Properties predicted by machine learning for materials that may not exist

* tetragonal Cs2PtTe4O12 [P-4b2, no. 117]: ML-r2SCAN+rVV10 estimated band gap 2.0 eV
* LaAl0.75Sc0.25O3/YGaO3 on NaTaO3(001): an ML model of a dielectric-dependent hybrid + spin-orbit coupling (remark: this method failed a lab check) valence-band offset (first layer minus the second layer) 0.1 eV
* hexagonal GdTa7O19 [P-6c2, no. 188]: ML-r2SCANh ε_inf 4.8
* amorphous 61Bi2O3·30La2O3·9Y2O3: ML-r2SCAN+rVV10 (remark: a learned potential made the glass) Young's modulus 49 GPa